ML-r2SCAN gives Pr2SSc2O9 (No. 2) an electron density-of-states effective mass of 3.9 mₑ.

ML-r2SCAN predicts that Mg3Cu3GePt10 (No. 127) has an interband part of Im ε(ω) at a photon energy of 1.5 eV of 31.4.

ML-r2SCAN+rVV10 predicts that a P63mc ZnO(11-20)/Fddd Sc2S3(001) stack has an interface dipole barrier of 0.01 eV.

ML-r2SCAN predicts that Zn3Ge2Sb3 (No. 63) has a ρλ figure of merit along the worst transport axis of 75 ×10⁻¹⁶ Ω m².

ML-r2SCAN gives NaBa3OsO6 (R-3c) a highest zone-centre LO frequency of 631 cm⁻¹.

ML-r2SCAN predicts that Pt6Ca2P3 (No. 189) has a C_abs/V of a small sphere in water (400–700 nm) of 15.0 μm²/μm³.

ML-r2SCAN+rVV10 shifted to the HSE06 gap gives C10H12Cl4CoP2 (No. 2) a birefringence at 589 nm of 0.104.

ML-r2SCAN shifted to the HSE06 gap predicts that RbSr3YP3O12F (No. 147) has an α at 589 nm (direct transitions only) of 0.0 per μm.